# Predictions of a model fitted to DFT

With ML-r2SCAN+U, we obtain for NiInMnO<sub>6</sub> (space group P4<sub>2</sub>nm, tetragonal) (evaluated at temperature T = 300 K) a lattice thermal conductivity at a grain size of 100 nm of 6.4 W/mK.

Calculations on Si<sub>8</sub>H<sub>14</sub>N<sub>2</sub>O<sub>5</sub> (space group Cc, monoclinic) with ML-r2SCAN+rVV10 yield an energy difference between the first and second conduction bands of 0.05 eV.

Calculations on Sr<sub>2</sub>Zr<sub>4</sub>O<sub>9</sub>Br<sub>2</sub> (space group C2/m, monoclinic) with ML-HSE06 yield an α<sub>el</sub> of 33.7 Å³ per formula unit.

With ML-r2SCAN+rVV10, we obtain for C<sub>6</sub>H<sub>4</sub>BrNaNO<sub>2</sub> (space group C2/c, monoclinic) a 12 component of the elastic stiffness tensor in Voigt notation of 12 GPa.

Calculations on Mg<sub>2</sub>FeCr<sub>3</sub>O<sub>8</sub> (space group R-3m, rhombohedral) with ML-r2SCAN+U and HSE06 yield an α<sub>el</sub> of 18.0 Å³ per formula unit.

Calculations on ZnGa3Al3 (space group P63/m) with ML-r2SCAN yield a 33 component of the elastic stiffness tensor in Voigt notation of 96 GPa.

With ML-r2SCAN, we obtain for K<sub>3</sub>Er<sub>3</sub>RuO<sub>8</sub> (space group C2/m, monoclinic) an E<sub>coh</sub> per atom of 5.65 eV per atom.

With ML-r2SCAN, we obtain for LaSc<sub>2</sub>As<sub>3</sub> (space group P-3m1, trigonal) a solar energy absorption of an opaque layer of 59.8 %.